Output of a DFT surrogate for real and hypothetical materials (not simulated directly)

According to ML-DFT-r2SCAN, the (103) surface of Mg3Cr6Cu10Sn3Te8S14 (P-1) has a surface energy σ of 0.44 J/m².
According to ML-HSE06, on the structure from r2SCAN, triclinic C6H12N10O3 (P-1) has an ε∞ (HSE06) of 2.70.
At the ML-DFT-HSE06 level, the (01-11) facet of trigonal GaAl2H9 (P-3m1) (from the bulk band edges) shows an IP of 7.87 eV.
At the ML-DFT-r2SCAN level, Bi dissolved in Ti at 750 K shows a free energy of solute segregation to grain boundaries of -0.38 eV.
According to ML-r2SCAN+rVV10, monoclinic Sc2O2Te (P2_1/m) has a bulk modulus of 93 GPa.
According to ML-r2SCAN+rVV10 with HSE06 band edges, monolayer h-BN on Ag(110) (remark: this method failed a lab check) has a Schottky barrier Φn of 2.31 eV.
At the ML-DFT-r2SCAN level, trigonal Mg3MnSnC (P-3m1) shows a predicted VBM–CBM gap of 0.00 eV.
According to ML-HSE06 with spin–orbit coupling, the junction between InGaSb (In fraction 0.1875) and In0.8125Al0.1875As0.6875Sb0.3125, strained to GaSb (110) (remark: this method failed a lab check) has a band offset VBM(first layer) − VBM(second layer) of 0.48 eV.